A fitted model's guesses (not calculations).

Calculations on amorphous 52.6HfO2–24.3Ga2O3–15.8WO3–7.2La2O3 (mol%) with ML-r2SCAN+rVV10 (remark: a learned potential made the glass) yield an average bond length d_avg of 2.067 angstrom. Calculations on hexagonal Zr9Al3Si4Ru2 (No. 189) with ML-r²SCAN yield an atomisation energy per atom including spin-orbit effects of 5.83 eV atom⁻¹. Calculations on F_O in orthorhombic MgP2O6 (No. 60) (defect formation energy minimized over growth conditions) with ML-r2SCAN with HSE06 band edges (remark: further charges may be stable) yield a formation energy (charge 0, Fermi level at VBM) of 2.54 eV. Calculations on the (001) facet of tetragonal InOBr (No. 129) with ML-r2SCAN+rVV10 yield a predicted surface band gap of 2.42 eV. Calculations on Al0.625Ga0.375As0.8125Sb0.1875/AlAs on AlAs0.25P0.75(001) with ML-HSE06 + spin-orbit coupling yield a predicted bandgap of AlAs of 1.73 eV. With ML-r²SCAN, we obtain for tetragonal Sn4AuPd3Ca2 (No. 115) a (ρλ)_max (worst transport axis) of 26.5 ×10⁻¹⁶ Ω m². With ML-r²SCAN, we obtain for a neutral Ga vacancy in Ti2GaN (P63/mmc) (Ga-rich) an energy of formation with atoms fixed at their unrelaxed positions of 2.93 eV. Calculations on orthorhombic Zr12C5N15 (No. 63) with ML-r²SCAN yield a product of electrical resistivity ρ and carrier mean free path λ of 46.5 ×10⁻¹⁶ Ω m². Calculations on hexagonal OsTi3Sc9Mg3O4 (No. 194) with ML-r²SCAN yield an atomisation energy per atom including spin-orbit effects of 5.10 eV atom⁻¹. Calculations on monoclinic VTaSc2N4O2 (No. 5) with ML-r²SCAN yield a first-order pressure coefficient of the electronic gap of -3 meV/GPa. With ML-r²SCAN, we obtain for triclinic Th3Hf6YCeO23 (No. 2) a separation of the two highest valence bands in the VBM spin channel of 0.034 eV. Calculations on Y2AuTe (Cmcm) with ML-r2SCAN+rVV10 yield a L* (CIELAB colour) of 65.0. With ML-r²SCAN, we obtain for tetragonal Pt5GeAs (No. 123) a C_abs/V of a small sphere in water (700–1350 nm) of 3.13 μm²/μm³. With ML-r²SCAN, we obtain for orthorhombic ZrZnCuS4 (No. 74) a saturation magnetization of 0.023 T. Calculations on tetragonal CoZnNiO3 (No. 129) with ML-r2SCAN+U yield an energy gain of the FM state over the most stable alternative spin configuration of -75 meV per magnetic atom. With ML-r2SCAN with HSE06 band edges, we obtain for vanadium incorporated on the bismuth sublattice in tetragonal ZrBi2O5 (No. 81) (defect formation energy minimized over growth conditions) (remark: further charges may be stable) a formation energy (charge 0, Fermi level at VBM) of 1.79 eV.